Neural-network predictions for known or invented materials (not first-principles results)

Crystal, Symmetry, Case, Method, Remark, Result
Sr2Pd4AuAs3, P-4m2, -, ML-r2SCAN, -, plasma frequency 4.0 eV
Al0.625Ga0.375As/GaAs interface (substrate: Cd0.625Mg0.375S(110)), -, -, ML-HSE06 + spin-orbit coupling, this method failed a lab check, hole barrier from the first layer into the second -0.4 eV
amorphous Zr55Mg33Al12 oxide, -, -, ML-r²SCAN+rVV10, a learned potential made the glass, density 4.6 g/cm³
Ca4TiMnVO9, I4mm, -, ML-r²SCAN+U and PBEsol+U, -, static permittivity 42
Zn0.1875Cd0.8125Se/In0.4375Al0.5625As interface (substrate: InP(001)), -, -, ML-HSE06 + spin-orbit coupling, this method failed a lab check, electron barrier from the first layer into the second 0.6 eV
9R-BaSiO3, -, "Eu_Ba, at the allowed chemical potentials that minimize its formation energy", ML-r²SCAN with HSE06 band edges, further charges may be stable, formation energy with Fermi level in mid gap -0.1 eV
cubic CuAgZn2(110) slab, Fm-3m, -, ML-r2SCAN, -, work function 4.7 eV
cubic Rb2WBr6(211) slab, Fm-3m, -, ML-r2SCAN, -, surface energy 0.1 J/m2
amorphous Ge0.51Sb0.07Se0.09S0.33, -, -, an ML model of a learned potential, -, density 4.1 g/cm³
NaBaSiNbS6, F-43m, temperature: 300, ML-r2SCAN, -, mean lattice thermal conductivity with one isotope of each element at 300 K by the Boltzmann equation in r2SCAN 1.0 W/(m K)
"BiOCl(001) on AlInP2(112) [zincblende (110)], lattice match 3", -, -, ML-r²SCAN+rVV10 with HSE06 band edges, -, valence offset (film less substrate) -2.7 eV
orthorhombic Nb2BP(110) slab, Cmcm, -, ML-r2SCAN, -, surface energy 2.4 J/m2
In2Po4Se4S, Ccce, -, ML-r²SCAN+rVV10, -, energy of formation -0.3 eV/atom
monolayer HfS2/Cu(110) interface, -, -, ML-r²SCAN+rVV10, -, unrelaxed work of separation 1.1 J/m²
Bi2(SeO4)(TeO3)2, C2/c, at 300 K, ML-r2SCAN, -, isotopically pure lattice thermal conductivity 1.0 W/(m K)
tetragonal Zn2(SO3)(SO4), P-42_1m, -, "ML-HSE06 with spin-orbit coupling where it matters, over all directions", -, mean electron mass 0.7 m_e